crystal; space group; functional; ε2 at 1.5 eV excluding the intraband (Drude) term
PdAu3Zn4; Pmma; ML-r2SCAN meta-GGA; 5.5
rhombohedral Rh₄MoBi₆In₁₈; R3̄; ML-r2SCAN meta-GGA; 42
rhombohedral Ti₄InS₈; R3̄m; ML-r2SCAN meta-GGA; 12
tetragonal Sn₅BaMg₄; P4/mmm; ML-r2SCAN meta-GGA; 10